ML estimates for possibly hypothetical materials (not simulated directly)

Calculations on CsK5Cl6 (C2/m) with ML-r2SCAN+rVV10 yield a conduction-band effective mass of 0.44 mₑ.
Calculations on Ba5Na2CeIn2Te11 (Fmm2) with ML-r2SCAN+rVV10 yield a conduction-band effective mass of 24.4 mₑ.
With ML-r2SCAN+rVV10, we obtain for C22H24CuN6O10 (P-1) a conduction-band effective mass of 20.2 mₑ.
Calculations on SiRu2O2Br6 (Immm) with ML-r2SCAN+rVV10 yield a conduction-band effective mass of 1.29 mₑ.
With ML-r2SCAN meta-GGA, we obtain for AlSb (P6<sub>3</sub>mc) a conduction-band effective mass of 0.33 mₑ.
Calculations on Sr<sub>4</sub>Mn<sub>8</sub>As<sub>4</sub>PN<sub>3</sub> (P-1) with ML-r2SCAN meta-GGA yield a conduction-band effective mass of 2.12 mₑ.
With ML-r2SCAN meta-GGA, we obtain for Hf3ScMoN7 (P-1) a conduction-band effective mass of 1.10 mₑ.
Calculations on C<sub>6</sub>H<sub>18</sub>I<sub>6</sub>N<sub>2</sub>Pb (P2<sub>1</sub>/c) with ML-r2SCAN+rVV10 yield a conduction-band effective mass of 0.44 mₑ.
Calculations on Rb2PdCl2F4 (I4/mmm) with ML-r2SCAN meta-GGA yield a conduction-band effective mass of 0.91 mₑ.
With ML-r2SCAN+U, we obtain for Sr<sub>3</sub>Ti<sub>6</sub>VO<sub>15</sub> (Pm) a conduction-band effective mass of 2.30 mₑ.
Calculations on NaRb3TiSe4 (P-43m) with ML-r2SCAN meta-GGA yield a conduction-band effective mass of 3.4 mₑ.
Calculations on Gd<sub>2</sub>MnTeO<sub>6</sub> (C2/m) with ML-r2SCAN+U yield a conduction-band effective mass of 1.20 mₑ.
With ML-r2SCAN meta-GGA, we obtain for Ag<sub>4</sub>Pb<sub>2</sub>C<sub>3</sub>O<sub>9</sub> (P-1) a conduction-band effective mass of 0.91 mₑ.
With ML-r2SCAN meta-GGA, we obtain for Mg<sub>3</sub>WN<sub>4</sub> (Pnma) a conduction-band effective mass of 1.96 mₑ.
With ML-r2SCAN+U, we obtain for CoAl2Br8 (C2/m) a conduction-band effective mass of 37 mₑ.
With ML-r2SCAN meta-GGA, we obtain for Nd(ClO4)3 (P63/m) a conduction-band effective mass of 1.83 mₑ.